Properties predicted by machine learning for real and hypothetical materials (not simulated directly):

P6422 TaSi2(10-11) on Pnma LaInO3(110) was studied in ML-r2SCAN+rVV10 (remark: this method failed a lab check), where its work of separation equals 2.00 J/m². Zr₃AlN (001) [Cmcm]/zinc (0001) [P6₃/mmc] was studied in ML-r2SCAN+rVV10 (remark: this method failed a lab check), where its work of separation equals 2.39 J/m². dirhodium phosphide (111) [Fm3̄m]/indium fluoride (0001) [R3̄c] was studied in ML-r2SCAN+rVV10 (remark: this method failed a lab check), where its work of separation equals 0.75 J/m². Within ML-r2SCAN+rVV10, HoHg (110) [Pm3̄m]/hafnium disulfide (0001) [P3̄m1] (remark: this method failed a lab check) is found to have a work of separation of 1.35 J/m². I-4 Cu2ZnGeTe4(001) on P63/mmc AgCoO2(10-10) was studied in ML-r2SCAN+rVV10 (remark: this method failed a lab check), where its work of separation equals 0.97 J/m². Within ML-r2SCAN+rVV10, germanium dioxide (101̄1) [P3₁21]/samarium oxysulfide (011̄1) [P3̄m1] (remark: this method failed a lab check) is found to have a work of separation of 1.60 J/m². beryllium sulfide (110) [F4̄3m]/copper (100) [Fm3̄m], lattice match 2 was studied in ML-r2SCAN+rVV10 (remark: this method failed a lab check), where its work of separation equals 1.11 J/m². Within ML-r2SCAN+rVV10, zinc tin arsenide (100) [I4̄2d]/indium niobate (111̄) [P2/c] (remark: this method failed a lab check) is found to have a work of separation of 0.71 J/m².